These calculated values have been blurred a little, so none is exact

crystal  space group  system  method  remark  result
GeO2  P3121  Ta migration by the interstitial mechanism, α-quartz, charge +2, unpaired electrons: 1  approximate HSE06  In r2SCAN a form with the displaced host atom further from the guest, or the host further rearranged, lies up to 0.3 eV below the lowest compact form  migration energy along [0 0 1] 0.74 eV
GaAs  -  diffusion of interstitial Ag, q=+1  approximate HSE06  -  migration barrier in all three dimensions 0.07 eV